Estimated by a model fitted to DFT

estimated HSE06 predicts that interstitial H as a nearest neighbour of an interstitial Cl atom in MgO (space group Fm-3m) (remark: shallow levels aren't counted) has a +2/+1 level relative to the VBM of 2.62 eV.
surrogate HSE06 predicts that a nearest-neighbor pair of a F_i interstitial and C substituting for Al in α-Al2O3 (remark: shallow levels aren't counted) has a 0/-2 charge-state transition energy above the VBM of 5.32 eV.
estimated HSE06 predicts that O substituting for N paired with W replacing a Si atom in orthorhombic Si2N2O (remark: shallow levels aren't counted) has a ε(+3/+2) − E_V of 0.9 eV.
ML-predicted HSE06 gives C at an Al site paired with a Sb_Al substitution in rhombohedral LaAlO3 (remark: shallow levels aren't counted) a transition level for +1/-1 relative to the VBM of 4.57 eV.
surrogate HSE06 predicts that the 1NN complex of Cd substituting for Ge with interstitial C in rutile GeO2 (space group P42/mnm) (remark: shallow levels aren't counted) has a transition level above valence band (+2/0) of 2.22 eV.
ML-estimated HSE06 predicts that a complex of titanium at a boron site and yttrium in place of one boron atom in cubic BN (remark: shallow levels aren't counted) has a E(+1/0) − E_VBM of 3.78 eV.
ML-predicted HSE06 predicts that substitutional Ni on the Ga site in the first coordination shell of one Zr atom in place of a host Ga atom in beta-Ga2O3 (remark: shallow levels aren't counted) has a transition level above valence band (+1/0) of 1.09 eV.
estimated HSE06 predicts that the Cl_O-H_i pair in HfSiO4 (space group I41/amd) (remark: shallow levels aren't counted) has an energy of the +2/0 transition above the valence band top of 4.25 eV.
estimated HSE06 gives oxygen substituting for silicon paired with a manganese atom at an interstitial site in 3C-SiC (space group F-43m) (remark: shallow levels aren't counted) a position of the +2/+1 level above the VBM of 0.72 eV.
estimated HSE06 predicts that Zr occupying one Si site and the Ga-on-O substitution on neighbouring sites in α-quartz SiO2 (remark: shallow levels aren't counted) has a +1/0 level relative to the VBM of 3.95 eV.
surrogate HSE06 gives the first-neighbour pair formed by the Hf-on-O substitution and a vacant O site in monoclinic HfO2 (remark: shallow levels aren't counted) a +4/+3 ionization level above the VBM of 3.13 eV.
ML-estimated HSE06 gives C on O's site next to Mo on Ce's site in ceria (CeO2) (space group Fm-3m) (remark: shallow levels aren't counted) a +1/0 charge-state transition energy above the VBM of 2.3 eV.
ML-estimated HSE06 gives the nearest-neighbour configuration of In substituting for Ga and Na substituting for Ga in wurtzite GaN (space group P63mc) (remark: shallow levels aren't counted) a +1/0 charge-state transition energy above the VBM of 0.11 eV.
ML-predicted HSE06 predicts that In on Ge's site next to Re on Ge's site in Ge-I (remark: shallow levels aren't counted) has a transition level for +1/0 relative to the VBM of 0.52 eV.
surrogate HSE06 predicts that the nearest-neighbour pair of one Cu atom in an interstitial position and interstitial H in hexagonal La2O3 (remark: shallow levels aren't counted) has a transition level for 0/-2 relative to the VBM of 4.71 eV.
ML-predicted HSE06 gives Be on Al's site next to Cl on N's site in wurtzite AlN (remark: shallow levels aren't counted) a E(+1/-1) − E_VBM of 5.32 eV.
surrogate HSE06 gives Br on S's site next to a vacancy of Mo in molybdenite (MoS2) (space group P63/mmc) (remark: shallow levels aren't counted) a thermodynamic charge transition level (-1/-2) from the valence band of 1.02 eV.
surrogate HSE06 gives As on O's site next to F on O's site in monoclinic ZrO2 (remark: shallow levels aren't counted) a ε(+6/+4) − E_V of 1.7 eV.
estimated HSE06 gives the Br_N-V_Si pair in β-Si3N4 (remark: shallow levels aren't counted) a ε(0/-2) above the valence band maximum of 2.95 eV.
ML-estimated HSE06 predicts that the Se_Ge substitutional defect and substitutional Se on the Ge site side by side in zinc-blende SiGe (space group F-43m) (an ordered alloy) (remark: shallow levels aren't counted) has a position of the +2/+1 level above the VBM of 0.8 eV.
ML-estimated HSE06 gives the 1NN complex of one Fe atom in an interstitial position with a vacancy on the O sublattice in bixbyite In2O3 (remark: shallow levels aren't counted) a transition level above valence band (+2/+1) of 2.39 eV.
estimated HSE06 predicts that the 1NN complex of C on the O sublattice with one K atom in place of a host Y atom in cubic Y2O3 (space group Ia-3) (remark: shallow levels aren't counted) has a E(-2/-3) − E_VBM of 4.38 eV.
surrogate HSE06 predicts that beryllium in place of one gallium atom next to silicon at an arsenic site in In0.5Ga0.5As, with In and Ga in alternate (001) planes (the real alloy is mostly random) (remark: shallow levels aren't counted) has a 0/-1 thermodynamic level (from VBM) of 0.16 eV.
surrogate HSE06 predicts that the K interstitial immediately neighbouring the Ti monovacancy in rutile TiO2 (space group P42/mnm) (remark: shallow levels aren't counted) has a ε(-1/-2) referenced to the valence band edge of 1.41 eV.
ML-HSE06 predicts that the P-on-Zr substitution paired with Al on the Hf sublattice at nearest-neighbour distance in HfZrO4 (space group Pc) (an ordered alloy) (remark: shallow levels aren't counted) has a transition level above valence band (-2/-4) of 5.07 eV.
ML-HSE06 predicts that a complex of S in place of one O atom and S on the O site in wurtzite BeO (space group P63mc) (remark: shallow levels aren't counted) has a (+1/0) level measured from the valence band maximum of 1.97 eV.
surrogate HSE06 gives the Cd_Cu-K_i complex in Cu2O (space group Pn-3m) (remark: shallow levels aren't counted) a thermodynamic +2/+1 level above the valence band of 0.99 eV.
surrogate HSE06 gives Mg substituting for Ga paired with Na in place of one Ga atom in zinc-blende GaP (space group F-43m) (remark: shallow levels aren't counted) a -2/-3 charge-state transition energy above the VBM of 1.09 eV.
ML-predicted HSE06 predicts that the Ta_Zn-V_S complex in zinc-blende ZnS (space group F-43m) (remark: shallow levels aren't counted) has a ε(+1/0) − E_V of 2.11 eV.
ML-predicted HSE06 gives interstitial H beside P substituting for Sr in tetragonal SrTiO3 (remark: shallow levels aren't counted) a transition level above valence band (+2/0) of 2.94 eV.
estimated HSE06 predicts that the nearest-neighbour pair of one Si atom in place of a host Al atom and a single Cu interstitial in cubic AlAs (remark: shallow levels aren't counted) has a transition level above valence band (+2/0) of 1.4 eV.
estimated HSE06 gives Ti on Sn's site next to interstitial Cl in rutile SnO2 (remark: shallow levels aren't counted) a transition level above valence band (+3/+2) of 0.12 eV.